ZrSnMoW₂N₇ (#143), (0001) surface | ML-r²SCAN+rVV10 | work function 4.60 eV